KSi4Ag6Sn6S19 (space group P-4)
functional: ML-DFT-HSE06
estimated Eg: 0.00 eV